Surrogate-model predictions

formula & symmetry & case & functional & remark & result \\
\hline
θ-Al2O3 & - & Cl_O-Co_i pair & ML-predicted HSE06 & shallow levels aren't counted & transition level for +3/+2 relative to the VBM 1.78 eV \\
α-quartz GeO2 & P3121 & 1NN complex of Ta occupying one Ge site with Y on the Ge sublattice & ML-predicted HSE06 & - & binding energy when E_F lies at the conduction band's bottom 0.62 eV \\
o-HfO2 & Pca21 & Al_Hf-Sr_Hf complex & ML-estimated HSE06 & - & binding energy (Fermi level at the host's own trapped hole's level) 0.6 eV \\
β-Si3N4 & - & Cr_i-Na_i complex & ML-predicted HSE06 & - & binding energy (positive if they attract) (Cr_i(+1) + Na_i(+1) → Cr_i–Na_i(+2)) -0.35 eV \\
Hf0.5Zr0.5O2 in hafnia's polar orthorhombic form, with Hf and Zr in alternate (001) planes & - & B_Hf-Sb_Zr complex & ML-estimated HSE06 & - & binding energy (positive if they attract) (B_Hf(-1) + Sb_Zr(-1) → B_Hf–Sb_Zr(-2)) 0.52 eV \\
wurtzite AlN & - & Sc in place of one Al atom paired with interstitial Na & ML-predicted HSE06 & shallow levels aren't counted & E(+1/-1) − E_VBM 5.21 eV \\
4H-SiC & - & nearest-neighbor pair of a copper atom at an interstitial site and sulfur on the carbon site & surrogate HSE06 & shallow levels aren't counted & +3/+1 ionization level above the VBM 1.48 eV \\
wurtzite ZnO & P63mc & substitutional tin on the zinc sublattice next to a lithium interstitial & surrogate HSE06 & - & Fermi-level-dependent binding energy at the conduction band's bottom 0.06 eV \\